{"compound": "KHSO₅·H₂O", "space_group": "C2/c, No. 15", "method": "ML-HSE06", "predicted least direct gap [eV]": 7.64}
{"compound": "AuThNb", "space_group": "Imma, No. 74", "method": "ML-r2SCAN", "interband ε2 (2 eV)": 25.9}